# Machine-learning estimates for materials that may not exist (not calculations)

We ran ML-DFT (r2SCAN) on C2S (space group Pnma) and found that its predicted ∂Eg/∂(ln V) is -4.4 eV.

We ran ML-DFT (r2SCAN) on Sc₂Ir₈Te (space group P4/mmm) and found that its formation energy with SOC is -0.4 eV/atom.

We ran ML-DFT (r2SCAN) on V₄Ru₅Si (space group P4/mmm) and found that its ε″ (interband, 0.5 eV) is 68.

When Pd₂LaMg (space group P4/mmm) is calculated with ML-DFT (r2SCAN), the product of bulk resistivity and mean free path (ρ0λ) along the optimal axis is 12 ×10⁻¹⁶ Ω m².